Approximate values from a learned model for real and hypothetical materials (not simulated directly)

| compound | functional | remark | per-atom formation energy [eV/atom] |
|---|---|---|---|
| non-crystalline Si6As7Sb9Se78 | ML-r²SCAN+D3 | a learned potential made the glass | -0.1 |
| non-crystalline Si0.8Sc0.13La0.07O1.244N0.437 | ML-r²SCAN | a learned potential made the glass | -2.5 |
| non-crystalline Ga8Si6Te39Se47 | ML-r²SCAN+D3 | a learned potential made the glass | -0.1 |
| non-crystalline Al17Ge24Se36S23 | ML-r²SCAN+D3 | a learned potential made the glass | -0.5 |